Estimated by a model fitted to DFT

According to surrogate r²SCAN+rVV10, a P-62m Pt2Ge (10-10)/Fm-3m K2PtCl6 (100) stack (remark: this method failed a lab check: work of separation) has a W$_{sep}$ of 0.45 J/m². At the surrogate r²SCAN+rVV10 level, the cubic Fe$_4$N(111)/tetragonal Pt$_3$Ge(101) interface shows a W$_{sep}$ of 4.36 J/m². According to surrogate r²SCAN+rVV10, a Mg(0001)/rock salt-type VN(110) stack (remark: this method has passed no lab check, and failed one on pairs that react) has a W$_{sep}$ of 2.43 J/m². According to surrogate r²SCAN+rVV10, P42/mnm IrO2(100) on R-3m SnSb2Te4(0001) (remark: this method failed a lab check: work of separation) has a W$_{sep}$ of 0.93 J/m².